Estimates from a network trained on simulations (not simulated directly)

With ML-r2SCAN, we obtain for NaN2F (P4/mmm) an electronic contribution to the dielectric constant of 1.9.
Calculations on SrCa15MgIn12Cu7 (Fm-3m) with ML-r2SCAN yield a K0 of 40 GPa.